Surrogate-model predictions

surrogate hybrid DFT (HSE06) gives a Sn-for-La substitution neighboring a Zr-for-La substitution in rhombohedral LaAlO3 (remark: shallow levels aren't counted) a transition level above valence band (+2/0) of 3.73 eV.

ML-hybrid DFT (HSE06) gives H at an interstitial site neighboring Ni at an interstitial site in h-BN (space group P6_3/mmc) (remark: shallow levels aren't counted) a transition level above valence band (+1/0) of 2.27 eV.

estimated hybrid DFT (HSE06) predicts that a Mg-for-Zr substitution neighboring the O self-interstitial in m-ZrO2 (remark: shallow levels aren't counted) has a transition level above valence band (+1/0) of 1 eV.

ML-predicted hybrid DFT (HSE06) gives a Ge-for-Zn substitution neighboring a Mg-for-Zn substitution in zincite (ZnO) (remark: shallow levels aren't counted) a transition level above valence band (+1/0) of 2.53 eV.

estimated hybrid DFT (HSE06) predicts that a F-for-C substitution neighboring a S-for-C substitution in 4H-SiC (space group P6_3mc) (remark: shallow levels aren't counted) has a transition level above valence band (+2/+1) of 2.04 eV.

ML-hybrid DFT (HSE06) predicts that interstitial Co next to interstitial N in C (space group Fd-3m) (remark: shallow levels aren't counted) has a transition level above valence band (0/-1) of 5.17 eV.

ML-predicted hybrid DFT (HSE06) predicts that Re on Al's site next to Sn on Al's site in α-Al2O3 (space group R-3c) (remark: shallow levels aren't counted) has a transition level above valence band (+5/+4) of 0.04 eV.

ML-hybrid DFT (HSE06) predicts that a Mn-for-Hf substitution neighboring the O self-interstitial in ferroelectric orthorhombic HfO2 (remark: shallow levels aren't counted) has a transition level above valence band (+1/0) of 1.23 eV.

ML-hybrid DFT (HSE06) gives a Sn-for-Ga substitution neighboring Li at an interstitial site in cubic GaAs (remark: shallow levels aren't counted) a transition level above valence band (+2/0) of 1.21 eV.

estimated hybrid DFT (HSE06) predicts that Si on N's site next to interstitial Fe in β-Si3N4 (space group P63/m) (remark: shallow levels aren't counted) has a transition level above valence band (-1/-2) of 5.54 eV.

surrogate hybrid DFT (HSE06) predicts that a Be-for-Ge substitution neighboring the Si vacancy in zinc blende Si0.5Ge0.5 (atomically ordered alloy) (remark: shallow levels aren't counted) has a transition level above valence band (-1/-2) of 0.71 eV.

ML-estimated hybrid DFT (HSE06) predicts that a substitutional Pd atom neighboring O at an interstitial site in diamond cubic Si (remark: shallow levels aren't counted) has a transition level above valence band (0/-1) of 0.94 eV.